A fitted model's guesses for real and hypothetical materials (not simulated directly)

According to ML-hybrid DFT (HSE06), Se5H8O2 (P21/c) has a predicted E_gap of 2.49 eV.
At the ML-hybrid DFT (HSE06) level, the silver platinum vanadium selenide Ag2PtV3Se8 (R-3m) shows a predicted E_gap of 0.00 eV.
At the ML-hybrid DFT (HSE06) level, the Pd-Au-Sn compound Pd3AuSn2 (Cm) shows a predicted E_gap of 0.00 eV.
According to ML-hybrid DFT (HSE06), the potassium cadmium zinc fluoride K3Cd2ZnF9 (P-3m1) has a predicted E_gap of 5.46 eV.
According to ML-hybrid DFT (HSE06), the gadolinium manganese gallium sulfide Gd3MnGaS7 (P63) has a predicted E_gap of 2.83 eV.
At the ML-hybrid DFT (HSE06) level, Y6SbP2Se3 (C2/m) shows a predicted E_gap of 0.00 eV.
According to ML-hybrid DFT (HSE06), IrZn3AlK5O10 (P-1) has a predicted E_gap of 1.95 eV.
At the ML-hybrid DFT (HSE06) level, ScMgCsSe2S (Cmcm) shows a predicted E_gap of 2.82 eV.
According to ML-hybrid DFT (HSE06), Bi2GeSe4 (R-3m) has a predicted E_gap of 0.87 eV.
According to ML-hybrid DFT (HSE06), the lead vanadium oxide Pb8V8O23 (Pm) has a predicted E_gap of 1.80 eV.
At the ML-HSE06+D3 level, the molybdenum gallium sulfide MoGaS2 (P-6m2) shows a predicted E_gap of 0.00 eV.
According to ML-hybrid DFT (HSE06), the Ba-Ag-In compound Ba6AgIn3 (P-6m2) has a predicted E_gap of 0.00 eV.
According to ML-hybrid DFT (HSE06), HgC4H4O4·H2O (Pmn21) has a predicted E_gap of 4.36 eV.
According to ML-hybrid DFT (HSE06), the strontium indium phosphide SrIn2P2 (P63/mmc) has a predicted E_gap of 0.96 eV.
According to ML-DD-r2SCANH with spin-orbit coupling, Mg3Zn3Sb2As3AuN12 (Cm) has a predicted E_gap of 2.53 eV.
At the ML-hybrid DFT (HSE06) level, Si5O4N4 (Pccn) shows a predicted E_gap of 6.45 eV.
At the ML-GW (G0W0@r2SCAN) level, Y2O2Cl3 (C2/c) shows a predicted E_gap of 6.50 eV.
At the ML-hybrid DFT (HSE06) level, RbLiCe2S4 (Cmcm) shows a predicted E_gap of 2.42 eV.
At the ML-hybrid DFT (HSE06) level, La2RhZn3P4 (P-4m2) shows a predicted E_gap of 0.00 eV.
At the ML-hybrid DFT (HSE06) level, KNaZn2P2 (P-3m1) shows a predicted E_gap of 1.78 eV.
According to ML-HSE06+D3, Bi2CaTe2Se2 (Pnma) has a predicted E_gap of 1.26 eV.
According to ML-hybrid DFT (HSE06), BeHCl (Cmc21) has a predicted E_gap of 6.85 eV.
According to an ML model of an optimally tuned hybrid with spin-orbit coupling, the molybdenum silicide MoSi64 (P-43m) has a predicted E_gap of 0.88 eV.
At the ML-HSEsol level, Tl2GePo (I-42d) shows a predicted E_gap of 0.00 eV.